Surrogate-model predictions

surrogate r2SCAN+rVV10 run on Pm-3m Cu3Au (100)/P21/m PbTi3O7 (100) interface (remark: this method failed a lab check: work of separation) finished: work of separation (WoS) = 1.05 J/m2
surrogate r2SCAN+rVV10 run on Cmcm CrB (111)/Fm-3m HfC (100) interface finished: work of separation (WoS) = 3.35 J/m2
surrogate r2SCAN+rVV10 run on Pmmn Cu3Al (100)/Pmmn Ag3Sn (100) interface finished: work of separation (WoS) = 2.16 J/m2
surrogate r2SCAN+rVV10 run on P63/mmc Ti2GaC (10-10)/F-43m GaN (110) interface (remark: this method failed a lab check: work of separation) finished: work of separation (WoS) = 2.56 J/m2
surrogate r2SCAN+rVV10 run on Pnma Ni2Si (001)/P4/nmm TaMoN (001) interface finished: work of separation (WoS) = 2.32 J/m2
surrogate r2SCAN+rVV10 run on P63/mcm Ti5Si3 (10-10)/Cmcm Gd3NbO7 (100) interface (remark: this method failed a lab check: work of separation) finished: work of separation (WoS) = 2.27 J/m2
surrogate r2SCAN+rVV10 run on P63/mmc Mg (0001)/I41/amd WB (001) interface finished: work of separation (WoS) = 2.53 J/m2
surrogate r2SCAN+rVV10 run on P63/mmc Nb4AlC3 (0001)/R-3m AgScO2 (11-20) interface (remark: this method failed a lab check: work of separation) finished: work of separation (WoS) = 2.82 J/m2
surrogate r2SCAN+rVV10 run on Fm-3m Co2FeAl (111)/P63/m Nb3S4 (10-10) interface finished: work of separation (WoS) = 2.45 J/m2
surrogate r2SCAN+rVV10 run on Fm-3m Na2O (110)/I4/m Ga2Te5 (101) interface finished: work of separation (WoS) = 1.26 J/m2
surrogate r2SCAN+rVV10 run on Fm-3m NiSi2 (111)/C2/m NbAs2 (20-1) interface finished: work of separation (WoS) = 1.81 J/m2
surrogate r2SCAN+rVV10 run on P-6m2 WN (10-10)/F-43m SiGe (110) interface (remark: this method failed a lab check: work of separation) finished: work of separation (WoS) = 1.25 J/m2
surrogate r2SCAN+rVV10 run on R-3c Ti2O3 (01-12)/F-43m GaP (110) interface (remark: this method failed a lab check: work of separation) finished: work of separation (WoS) = 0.78 J/m2
surrogate r2SCAN+rVV10 run on P4/mmm MnAl (001)/Fd-3m Ge (110) interface (remark: this method failed a lab check: work of separation) finished: work of separation (WoS) = 2.79 J/m2
surrogate r2SCAN+rVV10 run on I4/mcm CuAl2 (211)/P63/mmc Ru (10-10) interface finished: work of separation (WoS) = 4.56 J/m2
surrogate r2SCAN+rVV10 run on P63/mmc Ti2GaC (0001)/R-3m Ba3Nb2O8 (0001) interface (remark: this method failed a lab check: work of separation) finished: work of separation (WoS) = 1.09 J/m2